Estimated by a model fitted to DFT

wurtzite AlN, Y on the Al sublattice next to substitutional W on the Al site
functional: ML-estimated HSE06
remark: shallow levels aren't counted
transition level below conduction band (+3/+2): 4.04 eV

diamond (C), single Zn atom replacing C directly beside substitutional Al on the C site
functional: ML-HSE06
remark: shallow levels aren't counted
transition level below conduction band (+2/+1): 5.05 eV

α-Al2O3, boron at an aluminum site next to a gallium atom occupying an aluminum site
functional: estimated HSE06
remark: shallow levels aren't counted
transition level below conduction band (-2/-4): 0.17 eV

Cu2O (Pn-3m), nearest-neighbor pair of an extra, interstitial H atom and substitutional Na on the Cu sublattice
functional: estimated HSE06
remark: shallow levels aren't counted
0/-1 level below the conduction band minimum: 0.53 eV

monoclinic HfO2, Mo-on-Hf substitution next to the Li interstitial
functional: ML-predicted HSE06
remark: shallow levels aren't counted
+1/0 level below the conduction band minimum: 1.51 eV

In0.5Ga0.5As, with In and Ga in alternate (001) planes (the real alloy is mostly random), Y substituting for In and a single Ba atom replacing In side by side
functional: ML-predicted HSE06
remark: shallow levels aren't counted
energy of the +1/0 transition below the conduction band bottom: 0.56 eV

zircon (ZrSiO4), As_O-Ba_Zr complex
functional: surrogate HSE06
remark: shallow levels aren't counted
distance of the +3/+1 level below the conduction band: 4.53 eV

zinc-blende GaSb, Ge on Ga's site next to a vacancy of Ga
functional: ML-predicted HSE06
remark: shallow levels aren't counted
transition level below conduction band (0/-1): 0.67 eV